Crystal & Symmetry & System & Method & Remark & Result \\
\hline
In0.3125Ga0.6875As/In0.625Ga0.375P on GaAs(001) & - & - & ML-HSE06 with spin–orbit coupling & this method failed a lab check & Ec(In0.625Ga0.375P) - Ec(In0.3125Ga0.6875As) 0.3 eV \\
Pt2Ga5 & C2/m & - & ML-r2SCAN & - & ωp 5.0 eV \\
Ra5Ag2P & C2/c, no. 15 & - & ML-r2SCAN & - & estimated bandgap 0.0 eV \\
amorphous Lu86Ni14 oxide & - & - & ML-r2SCAN+rVV10 & a learned potential made the glass & energy of formation ΔEf -3.5 eV/atom \\
iridium & Fm-3m, no. 225 & isolated La impurity & ML-r2SCAN & - & heat of solution with respect to the pure elemental solute 1.8 eV \\
Y4CoGe8 & Pmm2 & - & ML-r2SCAN & - & ωp 3.7 eV \\
MgAl2SiC3 & P63mc, no. 186 & (0001) surface, from the bulk band edges & ML-r2SCAN & - & VBM depth below vacuum 3.4 eV \\
La6Mn2GaFe3O18 & P-1, no. 2 & - & ML-r2SCAN+U & - & compression modulus 168 GPa \\
GaAs–AlxGa1−xAs (x = 0.5625) heterointerface (substrate: In0.375Al0.625As(001)) & - & - & ML-HSE06 with spin–orbit coupling & this method failed a lab check & Ec(Al0.5625Ga0.4375As) - Ec(GaAs) 0.5 eV \\
TaC(100)/monolayer BiOCl junction & - & - & ML-r2SCAN+rVV10 with HSE06 band edges & this method failed a lab check & n-SBH -0.5 eV \\
TiIn5O10 & Cmcm, no. 63 & vacancy on the In sublattice & ML-r2SCAN with HSE06 band edges & further charges may be stable & donor level (+/0) above Ev 1.0 eV \\
RuAl(110) coating on BaF2(110) & - & - & ML-r2SCAN+rVV10 & this method failed a lab check & work of interfacial separation per unit area 0.5 J/m^2 \\
K2SrCa2PuO6 & P21/c, no. 14 & - & ML-HSE06 & - & estimated bandgap 3.1 eV \\
Ge4Sb7Te64S25 glass (at.%) & - & - & ML-r2SCAN+D3 & a learned potential made the glass & estimated band gap excluding tail states 1.0 eV \\
selenium trioxide & Pnma, no. 62 & - & ML-r2SCAN & - & optical permittivity ε_opt 3.6 \\
V4Co7PbO19 & R3 & - & ML-HSE06 & - & estimated bandgap 2.9 eV \\